Learned estimates of DFT results for known or invented materials:

| Crystal | Space group | System | Functional | Remark | Result |
|---|---|---|---|---|---|
| Zr3FeAuI4Br | C2/m, No. 12 | - | ML-HSE06+D3 | - | estimated E_gap 0.8 eV |
| Nb3Ga on amorphous Al2O3 | - | - | ML-r2SCAN | a learned potential made the glass | work of adhesion Wad for rigid separation 1.6 J m-2 |
| HfFe4Ge6 | I-42m, No. 121 | - | ML-r2SCAN, quasi-harmonic to first order | - | mean linear thermal expansion coefficient at room temperature from r2SCAN 10 10⁻⁶/K |
| orthorhombic Bi2MoO6(100)/monoclinic Cu2GeSe3(010) stack | - | - | ML-r2SCAN+rVV10 with HSE06 band edges | - | Ev(film) - Ev(substrate) -2.6 eV |
| amorphous Zr68Si32 oxide | - | - | ML-r2SCAN | a learned potential made the glass | static dielectric constant ε0 15 |
| TlCuTiSe3 | P21/m | - | ML-r2SCANh | - | formation energy from the elements -0.9 eV atom⁻¹ |
| Mn5Ge3 | P63/mcm | neutral Ge vacancy, Ge-rich | ML-r2SCAN | - | defect formation enthalpy ΔHf 1.9 eV |
| Ti4GeC2Sb | P-6m2, No. 187 | - | ML-r2SCAN | - | free-carrier plasma frequency 4.5 eV |
| Ir(001) on NaCl(001) (rock salt structure) | - | - | ML-r2SCAN+rVV10 with HSE06 band edges | - | ΦBn 3.2 eV |
| amorphous SiO2/HfO2 with an oxide layer of 75% Sn and 25% Nd | - | - | ML-r2SCAN | a learned potential made the glass; this method failed a lab check; the HfO2 is largely crystalline | ΔVth -0.17 V |
| ZnCd2S3 | Cc, No. 9 | zinc-on-cadmium antisite, at the chemical potential limit most favorable to the defect | ML-r2SCAN+rVV10 with HSE06 band edges | further charges may be stable | formation energy for EF in the middle of the band gap 0.0 eV |
| ScNi3O2Se2 | P3m1 | neutral Ni vacancy, Ni-rich | ML-r2SCAN | - | defect formation enthalpy ΔHf -0.1 eV |
| amorphous Ga58Ta42 oxide | - | - | ML-r2SCAN | a learned potential made the glass | static dielectric constant ε0 13 |
| ErMgGa3Ni4Rh | P-3m1, No. 164 | - | ML-r2SCAN | - | shear modulus G 54 GPa |
| Pd7InSn2As2 | I4/mmm, No. 139 | - | ML-r2SCAN | - | free-carrier plasma frequency 4.6 eV |
| pyrochlore Bi2Ir2O7(100)/rhombohedral GeTe(11-20) | - | - | ML-r2SCAN+rVV10 with HSE06 band edges | this method failed a lab check | ΦBn 0.7 eV |
| Rb2Ga13Co7Si2 | P2/m, No. 10 | (001) surface | ML-r2SCAN+rVV10 | - | work function φ 1.9 eV |
| CsLuSe2 | R-3m, No. 166 | - | ML-r2SCAN+rVV10 | - | hole mass 0.7 mₑ |
| ordered Mg0.0625Cd0.6875Zn0.25S | I-42m, No. 121 | - | ML-r2SCAN+rVV10 | - | static relative permittivity 9 |
| YBiHgO4 | C2/m | - | ML-TASK | - | estimated E_gap 2.8 eV |
| TiAl on AlGaN2(10-10) | - | - | ML-r2SCAN with HSE06 band edges | this method failed a lab check | ΦBn 1.5 eV |
| Zr-B-Co metallic glass (21 at.% B and 5 at.% Co, balance Zr) | - | - | ML-r2SCAN | a learned potential made the glass | mass per unit volume 6.4 g/cm3 |
| KPdO2(TeO4)·H2O | P21/c | (11-3) surface | ML-r2SCAN | - | VBM depth below vacuum 6.3 eV |
| a-HfO2–crystalline MoNb interface | - | - | ML-r2SCAN | a learned potential made the glass | work of adhesion Wad for rigid separation 2.6 J m-2 |
| Cs3Ag2SnF9 | I-4m2 | - | ML-HSE06 | - | estimated E_gap 3.5 eV |
| C8H10K2N2Zn | C2/c, No. 15 | - | ML-r2SCAN | - | r2SCAN electronic dielectric constant 2.4 |
| Zn(0001) on a W-terminated W2B(001) substrate | - | - | ML-r2SCAN+rVV10 | this method failed a lab check | work of separation 3.3 J m-2 |
| single-layer MoSi2N4 on a MoSi2(110) electrode | - | - | ML-r2SCAN+rVV10 | - | work of adhesion W_adh for rigid separation 0.4 J m-2 |
| amorphous silicon sodium oxide (Na/(Si+Na) = 0.29) | - | - | ML-r2SCAN | a learned potential made the glass | static dielectric constant ε0 5.2 |
| Pt | Fm-3m | dilute In solute | ML-r2SCAN | - | E_sol relative to the pure solute element -1.7 eV |
| Mg2CuO3 | R-3m, No. 166 | - | ML-r2SCAN | - | formation energy from the elements -2.2 eV atom⁻¹ |
| junction between β-AlGaO3 and β-Al1.5In0.25Ga0.25O3, strained to β-Al0.75Ga1.25O3 (001) | - | - | an ML model of a dielectric-dependent hybrid+SOC | this method failed a lab check | Ec(second layer) - Ec(first layer) -0.1 eV |